In place of calculations or measurements, all entries below give a machine-learned model's estimate of what the named method would yield. Some random noise has been added.

For TiC(110) coated with K(110), with hydrogen impurities at 5.9e14 cm⁻² at the boundary (remark: this method has passed no lab check, and failed one on pairs that react), we find the ML-estimated r²SCAN+rVV10 work of separation to be 1.0 J m⁻².
Entry for tellurium at a site normally held by Si placed at the PdTe$_2$ (relaxed from COD 2004955)-on-SiGe(110) interface (remark: an idealized interface): ML-estimated r2SCAN meta-GGA dopant segregation energy (positive if the dopant prefers the semiconductor interior to every interface site) = -1.98 eV.
Method: ML-estimated HSE06 hybrid DFT; property: pair binding energy (energy released on pairing) for neutral defects; structure: a nearest-neighbor Crᵢ–F_O pair in monoclinic HfO₂ (No. 14); value: about -0.5 eV.
Result for Ta-terminated Ta$_2$N(0001) coated with In(101), with 2.5e14 atoms/cm² of oxygen at the boundary (remark: this method has passed no lab check, and failed one on pairs that react), ML-estimated r²SCAN+rVV10 level, work of separation (relaxed separated slabs minus the joined interface, per unit area, with the impurity on its preferred side): about 2.2 J m⁻².
When the Sc-Na pair (Sc<sub>i</sub>–Na<sub>i</sub>) in alpha-quartz SiO<sub>2</sub> is treated with ML-estimated HSE06 hybrid DFT, the pairing energy (energy released on pairing) for neutral defects is 0.6 eV.
ML-estimated r2SCAN meta-GGA puts the relaxed work of separation (impurity left on the energetically preferred surface) for the Sn(100)-on-TiN(001) interface carrying an amount of boron equivalent to 1/2 ML (remark: not checked against measurements) at 0.80 J m⁻².
The ML-estimated r2SCAN meta-GGA separation energy per unit area (after relaxation, impurity kept on the side that minimizes the energy) for Ag(111) on Ca-terminated CaTiO$_3$(010) with 0.60 ML of hydrogen between them (remark: not checked against measurements) is 0.8 J m⁻².
In the ML-estimated r2SCAN meta-GGA description of bismuth on a host lattice site at the interface of Si(001) with an overlayer of TiCu (remark: an idealized interface), the segregation energy (minimum dopant energy over interface sites minus its energy within the semiconductor) is -0.4 eV.
The interface segregation energy (referenced to the dopant inside the semiconductor, negative if the best interface site attracts it) that ML-estimated r2SCAN meta-GGA assigns to gallium occupying one Si site at an interface site in the Nb/SiGe(110) stack (remark: an idealized interface) is about -0.5 eV.
For the relaxed film-substrate work of separation of the Pd(001)/ZnO(10$\bar{1}$0) junction incorporating manganese at a dose of 1.3e15 cm^-2 (remark: this method failed a lab check: a work of adhesion's change between two substrates), ML-estimated r²SCAN+rVV10 yields 2.7 J m⁻².
The ML-estimated r²SCAN+rVV10 value of the work of separation (relaxed, with the impurity staying on whichever surface gives the lower energy) for an interface holding hydrogen at 1/3 monolayer coverage between Ag(111) and LiAlO$_2$(100) (remark: this method failed a lab check: a work of adhesion's change between two substrates) is about 0.4 J m⁻².
If ML-estimated r2SCAN meta-GGA is used for C54-structured TiSi$_2$(001) covered first with hydrogen at 3.8 atoms per nm² and then with CoAl(110) (remark: not checked against measurements), the resulting interfacial work of separation is 2.6 J m⁻².
